Estimated by a model fitted to DFT

Compound  Symmetry  Case  Method  Binding energy Eb for Hf_O⁶⁺ + Na_Zr³⁻ -> (Hf_O–Na_Zr)³⁺ (energy cost of separating the pair) [eV]
ordered Hf0.5Zr0.5O2  Pc  Na-Hf pair (Na_Zr–Hf_O), chemically ordered alloy  ML-predicted HSE06  4.17